Estimated by a model fitted to DFT

SnO2 in P42/mnm, interstitial molybdenum diffusion, rutile, charge +4 by ML-predicted r2SCAN -> hopping barrier for long-range diffusion 1.4 eV
Ga2O3, Cr in interstitial configuration carrying total charge +1, β-phase by ML-estimated r2SCAN -> migration enthalpy 0.33 eV
C in Fd-3m, +3 state of the interstitial Y atom, diamond-cubic by ML-estimated HSE06 -> migration barrier 2.71 eV
BeO, vacancy-assisted Fe on Be sites (with V_Be) [-4], wurtzite by ML-r2SCAN -> diffusion barrier 1.91 eV
AlN in P63mc, As interstitial [+3], wurtzite by ML-r2SCAN -> long-range migration barrier 1.63 eV
TiO2 in P42/mnm, interstitial tantalum diffusion, rutile, charge +3 by ML-r2SCAN -> kinetic barrier to long-range diffusion 1.73 eV
orthorhombic YF3, interstitial Co atoms, q = +1 by ML-r2SCAN -> activation energy for migration 1.34 eV
MoS2, +1 state of H in interstitial configuration, bulk 2H by surrogate r2SCAN -> migration enthalpy 0.6 eV
SiC in #216, vanadium interstitial migration, 3C, charge state 0 by ML-predicted HSE06 hybrid DFT -> migration barrier 2.35 eV
GeO2 in P3121, migration of interstitial N, α-quartz, charge +1 by ML-HSE06 -> rate-limiting migration barrier 1.6 eV
WSe2 in P63/mmc, interstitially diffusing Mo with charge +1, bulk 2H by ML-predicted r2SCAN -> rate-limiting migration barrier 1.33 eV
HfO2 in P21/c, As_O + V_O complex with charge -1, monoclinic by ML-estimated r2SCAN -> diffusion barrier 3.21 eV